Estimates for ideal, clean interfaces

{"formula": "orthorhombic AlTaO4(010)/monoclinic MgWO4(010) stack", "xc": "ML-r²SCAN+rVV10", "work of interfacial separation [J m⁻²]": 1.9}
{"formula": "cubic V3Sb(100)/orthorhombic Pd7Se4(010) stack", "xc": "ML-r²SCAN+rVV10", "work of interfacial separation [J m⁻²]": 3.4}
{"formula": "tetragonal In(101)/cubic GaAs(110) stack", "xc": "ML-r²SCAN+rVV10", "remark": "this method failed a lab check: work of separation", "work of interfacial separation [J m⁻²]": 0.7}
{"formula": "hexagonal PtSn(10-11)/tetragonal Ba2ZrO4(001) stack", "xc": "ML-r²SCAN+rVV10", "remark": "this method failed a lab check: work of separation", "work of interfacial separation [J m⁻²]": 1.1}
{"formula": "P63/mmc NiAs(10-10) on I4/mmm MoSi2(001)", "xc": "ML-r²SCAN+rVV10", "work of interfacial separation [J m⁻²]": 1.8}
{"formula": "Sr(111) on a lithium niobate-structured LiTaO3(11−20) substrate", "xc": "ML-r²SCAN+rVV10", "remark": "this method failed a lab check: a work of adhesion's change between two substrates", "work of separation (WoS) [J m⁻²]": 1.4}
{"formula": "P4/nmm LaCuOS(001) on F-43m YNiBi(100)", "xc": "ML-r²SCAN+rVV10", "work of interfacial separation [J m⁻²]": 1.7}
{"formula": "Pnnm PtGe2(101) on P63/mmc Ti3Al(10-10)", "xc": "ML-r²SCAN+rVV10", "work of interfacial separation [J m⁻²]": 3.5}
{"formula": "cubic Al(111)/tetragonal AgAlTe2(103) stack", "xc": "ML-r²SCAN+rVV10", "remark": "this method failed a lab check: work of separation", "work of interfacial separation [J m⁻²]": 0.8}
{"formula": "Fm-3m KCl(110) on R-3m B(10-11)", "xc": "ML-r²SCAN+rVV10", "work of interfacial separation [J m⁻²]": 1}
{"formula": "hexagonal Ti3Al(20-21)/tetragonal HfSiO4(101) stack", "xc": "ML-r²SCAN+rVV10", "remark": "this method failed a lab check: work of separation", "work of interfacial separation [J m⁻²]": 2.1}
{"formula": "orthorhombic CrB4(100)/hexagonal Er(0001) stack", "xc": "ML-r²SCAN+rVV10", "work of interfacial separation [J m⁻²]": 4.8}
{"formula": "tetragonal CoSn2(100)/hexagonal Ti2GaN(0001) stack", "xc": "ML-r²SCAN+rVV10", "work of interfacial separation [J m⁻²]": 3}
{"formula": "cubic Na(110)/monoclinic As2S3(010) stack", "xc": "ML-r²SCAN+rVV10", "remark": "this method failed a lab check: work of separation", "work of interfacial separation [J m⁻²]": 1.6}
{"formula": "Cu(111) on a B-terminated aluminium diboride-structured TiB2(0001) substrate", "xc": "ML-r²SCAN+rVV10", "remark": "this method has passed no lab check, and failed one on pairs that react", "work of separation (WoS) [J m⁻²]": 4.1}
{"formula": "cubic PaAs(100)/orthorhombic ScGe(001) stack", "xc": "ML-r²SCAN+rVV10", "work of interfacial separation [J m⁻²]": 1.5}
{"formula": "cubic YN(100)/orthorhombic Na2PtO2(011) stack", "xc": "ML-r²SCAN+rVV10", "work of interfacial separation [J m⁻²]": 0.5}
{"formula": "P213 CoSi(111) on Fm-3m HfO2(111)", "xc": "ML-r²SCAN+rVV10", "remark": "this method failed a lab check: work of separation", "work of interfacial separation [J m⁻²]": 1.9}
{"formula": "orthorhombic Nb2B3(010)/cubic Nb3Ge(100) stack", "xc": "ML-r²SCAN+rVV10", "work of interfacial separation [J m⁻²]": 4.2}
{"formula": "RuAl(110) on a zircon-structured ScPO4(100) substrate", "xc": "ML-r²SCAN+rVV10", "remark": "this method failed a lab check: a work of adhesion's change between two substrates", "work of separation (WoS) [J m⁻²]": 0.7}
{"formula": "hexagonal Ti2GaC(0001)/monoclinic ScNbO4(010) stack", "xc": "ML-r²SCAN+rVV10", "remark": "this method failed a lab check: work of separation", "work of interfacial separation [J m⁻²]": 2.8}
{"formula": "cubic CoAl(110)/orthorhombic AuSn4(001) stack", "xc": "ML-r²SCAN+rVV10", "work of interfacial separation [J m⁻²]": 2}
{"formula": "cubic Nb(100)/tetragonal Zr9S2(001) stack", "xc": "ML-r²SCAN+rVV10", "work of interfacial separation [J m⁻²]": 3.8}
{"formula": "orthorhombic CsPbBr3(010)/cubic AlP(110) stack", "xc": "ML-r²SCAN+rVV10", "work of interfacial separation [J m⁻²]": 0.7}